Estimated by a model fitted to DFT

Compound  Method  Remark  Ideal work of separation [J/m²]
hexagonal PtSb(10-10) with a hexagonal LaGa2(0001) overlayer  surrogate r2SCAN+rVV10  -  2.3
PbFCl-type CaHBr(001) with a monoclinic TaTe2(20-1) overlayer  surrogate r2SCAN+rVV10  this method failed a lab check: work of separation  0.2
La(111) in contact with scheelite-type LiYF4(101)  surrogate r2SCAN+rVV10  this method failed a lab check: a work of adhesion's change between two substrates  0.7
P63/mcm Ti5Si3(0001) on R-3m NaTmS2(0001)  surrogate r2SCAN+rVV10  this method failed a lab check: work of separation  1.5